{"compound": "tetragonal CoNb2TiSe4", "space_group": "I4/mcm, no. 140", "method": "ML-r2SCAN", "ρ0λ along the best axis [×10⁻¹⁶ Ω m²]": 31.1}
{"compound": "rhombohedral GdCoLa2O6", "space_group": "R-3, no. 148", "method": "ML-r²SCAN+U and HSE06", "summed IR intensity ΣI_IR [km/mol]": 9542}